compound	theory	remark	formation energy [eV/atom]
amorphous Al64Ta19Sb17 oxide	ML-r2SCAN	a learned potential made the glass	-2.8